Estimates, from a fitted model

Columns: ML-estimated point of fusion [K]; ML-estimated Debye temperature [K]; ML-estimated thermal conductivity [W/(m K)]
Fe$_3$Pb$_2$F$_{12}$ = 945 290 1.87
cubic LiTe (Pm-3m) = 884 191 16.8
Pr$_6$O$_4$ClN$_3$ = 1908 313 2.20
AlV$_2$AuSe$_6$ = 1112 194 1.00
La$_{0.95}$Tb$_{0.05}$H$_{0.92}$I$_2$ = 1099 162 1.76
Ti$_{0.3}$Ni$_{0.7}$N = 1598 573 13.4
Sc2SnPbSe6 = 1305 207 0.88
thallium(III) sulfide (Tl$_2$S$_3$) = 663 142 0.74